Estimates from a network trained on simulations:

- C16O14N8S2 in P21/c: ML-r²SCAN+rVV10 shifted to the HSE06 gap real part of the complex refractive index at 589 nm 2.11
- hexagonal La4BeSn3O13 in P6_3, no. 173: ML-r²SCAN+U shifted to the HSE06 gap real part of the complex refractive index at 589 nm 2.03
- triclinic Ca2MnN3 in P-1, no. 2: ML-r²SCAN shifted to the HSE06 gap real part of the complex refractive index at 589 nm 3.22
- triclinic Y3FeAlTe7 in P-1, no. 2: ML-r²SCAN shifted to the HSE06 gap real part of the complex refractive index at 589 nm 3.35